| Compound | Functional | Grain-boundary segregation free energy ΔG_seg [eV] |
|---|---|---|
| Mg impurity in Ni at T = 400 K | ML-r2SCAN meta-GGA | -0.61 |
| S in hcp Co at 750 K | ML-r2SCAN meta-GGA | -0.93 |
| Ir impurity in Al at T = 650 K | ML-r2SCAN meta-GGA | -0.63 |
| Ga impurity in W at T = 900 K | ML-r2SCAN meta-GGA | -0.97 |
| N impurity in Cu at T = 900 K | ML-r2SCAN meta-GGA | -0.56 |
| N impurity in Ni at T = 550 K | ML-r2SCAN meta-GGA | -0.87 |
| B impurity in Rh at T = 450 K | ML-r2SCAN meta-GGA | -1.22 |
| Sc impurity in Al at T = 800 K | ML-r2SCAN meta-GGA | -0.36 |